Estimates, from a fitted model

Columns: ML-estimated band gap E_g [electron volts]; ML-estimated Debye temperature θ_D [kelvins]; ML-estimated formation enthalpy [eV per atom]
BaTbAgTe3 = 1.4, 175, -1.4
Li4Be(ReSe3)2 = 1.4, 206, -0.9
K8Zn15.63Cu2.37Sb28 = 0.58, 206, -0.27
BaAl2P2O8Cl2 = 7.1, 398, -3.0
NaBi2AsSe6 = 0.8, 167, -0.40
SrAl2B2S7 = 3.7, 314, -1.2
Zn5(Y7O13)2 = 5.0, 463, -3.4
cubic K2WI6 [Fm-3m, cubic] = 1.1, 104, -0.8
Co2N0.04B1.96O5 = 3.6, 545, -2.0
Ca2PCl0.7I0.3O4 = 6.2, 424, -3.1
Sc1.4Ga0.6SrSe4 = 1.8, 248, -1.8
Lu0.22Tb0.78VSe4 = 0.79, 210, -1.2
Si0.91Sn0.09 = 0.9, 509, -0.01
LiBrO3 = 5.7, 322, -0.74
Pb1.35Sn1.65O4 = 2.3, 275, -1.6
K4TeP2O8 = 4.2, 309, -2.3